ML-r²SCAN+rVV10 gives Cmcm Sr3Sn2O7(100) on I4/mmm Ba2PbO4(001) (remark: this method failed a lab check) an ideal work of separation (W<sub>sep</sub>) of 1.44 J/m^2.
ML-r²SCAN+rVV10 predicts that P4/nmm CaHBr(001)/P-4m2 AlInAs<sub>2</sub>(112) [zincblende (110)] (remark: this method failed a lab check) has an ideal work of separation (W<sub>sep</sub>) of 0.20 J/m^2.
ML-r²SCAN+rVV10 gives P63/mmc Ta2GaC(0001) on P42/mnm PtO2(100) (remark: this method failed a lab check) an ideal work of separation (W<sub>sep</sub>) of 6.27 J/m^2.
ML-r²SCAN+rVV10 gives I4<sub>1</sub>/amd Sn(110)/Pmn2<sub>1</sub> Ag<sub>3</sub>AsS<sub>4</sub>(010) (remark: this method failed a lab check) an ideal work of separation (W<sub>sep</sub>) of 0.74 J/m^2.
ML-r²SCAN+rVV10 predicts that fcc Cu(100) on orthorhombic Ag2BaSnSe4(100), coincidence cell 2 (remark: this method failed a lab check) has an ideal work of separation (W<sub>sep</sub>) of 1.34 J/m^2.
ML-r²SCAN+rVV10 gives Pnnm FeAs<sub>2</sub>(010)/Pm-3m CuAu<sub>3</sub>(100), fit 2 (remark: this method failed a lab check) an ideal work of separation (W<sub>sep</sub>) of 2.09 J/m^2.
ML-r²SCAN+rVV10 predicts that P-3m1 Nd<sub>2</sub>O<sub>3</sub>(0001)/I4/mmm In(101) (remark: this method failed a lab check) has an ideal work of separation (W<sub>sep</sub>) of 0.67 J/m^2.
ML-r²SCAN+rVV10 gives Pm-3m CoAl(110)/P4<sub>2</sub>/mnm ZnF<sub>2</sub>(100) (remark: this method failed a lab check) an ideal work of separation (W<sub>sep</sub>) of 1.23 J/m^2.
ML-r²SCAN+rVV10 gives Pnma NiGe(001)/I4<sub>1</sub>md NbAs(001) (remark: this method failed a lab check) an ideal work of separation (W<sub>sep</sub>) of 3.65 J/m^2.
ML-r²SCAN+rVV10 gives Fm-3m KH(100) on Pm-3m BaSnO3(100), fit 4 (remark: this method failed a lab check) an ideal work of separation (W<sub>sep</sub>) of 1.97 J/m^2.
ML-r²SCAN+rVV10 predicts that Fm-3m MgO(100)/Fm-3m Pt(111) (remark: this method failed a lab check) has an ideal work of separation (W<sub>sep</sub>) of 1.14 J/m^2.
ML-r²SCAN+rVV10 predicts that Cc Cu2SiSe3(010) on R-3 CaPtF6(01-12) (remark: this method failed a lab check) has an ideal work of separation (W<sub>sep</sub>) of 0.68 J/m^2.
ML-r²SCAN+rVV10 predicts that Fm-3m La(100) on I-42d CuGaSe2(101) (remark: this method failed a lab check) has an ideal work of separation (W<sub>sep</sub>) of 2.37 J/m^2.
ML-r²SCAN+rVV10 predicts that Cmcm NaAlF<sub>4</sub>(010)/R3m BaTiO<sub>3</sub>(11-20) (remark: this method failed a lab check) has an ideal work of separation (W<sub>sep</sub>) of 0.63 J/m^2.
ML-r²SCAN+rVV10 gives Pnma GeSe(100)/I4<sub>1</sub>/amd HfSiO<sub>4</sub>(101), fit 3 (remark: this method failed a lab check) an ideal work of separation (W<sub>sep</sub>) of 0.67 J/m^2.
ML-r²SCAN+rVV10 predicts that P6<sub>3</sub>/mmc MoS<sub>2</sub>(0001)/Im-3m W(111) (remark: this method failed a lab check) has an ideal work of separation (W<sub>sep</sub>) of 1.66 J/m^2.
ML-r²SCAN+rVV10 gives Fm-3m Pd(100)/P6<sub>3</sub>/mmc Cr(0001) (remark: this method failed a lab check) an ideal work of separation (W<sub>sep</sub>) of 5.19 J/m^2.
ML-r²SCAN+rVV10 predicts that I-42d CuGaS<sub>2</sub>(101)/I-42m Zr<sub>3</sub>GeO<sub>8</sub>(101) (remark: this method failed a lab check) has an ideal work of separation (W<sub>sep</sub>) of 1.11 J/m^2.
ML-r²SCAN+rVV10 predicts that C2/m SrBi<sub>2</sub>O<sub>4</sub>(100)/Cmc2<sub>1</sub> ZrGeTe<sub>4</sub>(010) (remark: this method failed a lab check) has an ideal work of separation (W<sub>sep</sub>) of 0.20 J/m^2.
ML-r²SCAN+rVV10 gives R-3m KYS<sub>2</sub>(10-14)/I4/mmm K<sub>2</sub>HgO<sub>2</sub>(001) (remark: this method failed a lab check) an ideal work of separation (W<sub>sep</sub>) of 0.59 J/m^2.
ML-r²SCAN+rVV10 gives Pnma Bi2S3(100) on Fd-3m La2Zr2O7(110) (remark: this method failed a lab check) an ideal work of separation (W<sub>sep</sub>) of 0.47 J/m^2.
ML-r²SCAN+rVV10 gives P6<sub>3</sub>/mmc Ru(0001)/Fm-3m NdTe(100) (remark: this method failed a lab check) an ideal work of separation (W<sub>sep</sub>) of 2.36 J/m^2.
ML-r²SCAN+rVV10 predicts that F-43m BeS(110)/Pm-3m Ca<sub>3</sub>PN(110) (remark: this method failed a lab check) has an ideal work of separation (W<sub>sep</sub>) of 0.52 J/m^2.
ML-r²SCAN+rVV10 predicts that Pa-3 SrN2O6(110) on Pmmm KAuO2(010) (remark: this method failed a lab check) has an ideal work of separation (W<sub>sep</sub>) of 0.30 J/m^2.
ML-r²SCAN+rVV10 predicts that P41212 Ti5Si4(001) on P63/mmc Sc2O2S(0001) (remark: this method failed a lab check) has an ideal work of separation (W<sub>sep</sub>) of 1.60 J/m^2.
ML-r²SCAN+rVV10 predicts that I4/mcm Ta<sub>2</sub>Ni(211)/Pm-3n Nb<sub>3</sub>Au(110), fit 3 (remark: this method failed a lab check) has an ideal work of separation (W<sub>sep</sub>) of 5.49 J/m^2.
ML-r²SCAN+rVV10 gives I4/mmm Ba<sub>4</sub>Sb<sub>2</sub>O(001)/Fm-3m PrH<sub>2</sub>(111) (remark: this method failed a lab check) an ideal work of separation (W<sub>sep</sub>) of 0.69 J/m^2.
ML-r²SCAN+rVV10 predicts that Im-3m Na(110) on P-3m1 MgBr2(0001) (remark: this method failed a lab check) has an ideal work of separation (W<sub>sep</sub>) of 0.12 J/m^2.
ML-r²SCAN+rVV10 predicts that Pm-3m KMgF<sub>3</sub>(110)/Fdd2 Sr<sub>3</sub>P<sub>4</sub>(110) (remark: this method failed a lab check) has an ideal work of separation (W<sub>sep</sub>) of 0.71 J/m^2.
ML-r²SCAN+rVV10 predicts that Cmcm CsCuO(010) on P63/mmc Zr(0001) (remark: this method failed a lab check) has an ideal work of separation (W<sub>sep</sub>) of 1.07 J/m^2.
ML-r²SCAN+rVV10 gives Pbcn CaB2O4(101) on Pa-3 RuTe2(100) (remark: this method failed a lab check) an ideal work of separation (W<sub>sep</sub>) of 0.43 J/m^2.
ML-r²SCAN+rVV10 predicts that Fm-3m KF(100)/I4/mcm Ni<sub>2</sub>B(101) (remark: this method failed a lab check) has an ideal work of separation (W<sub>sep</sub>) of 0.74 J/m^2.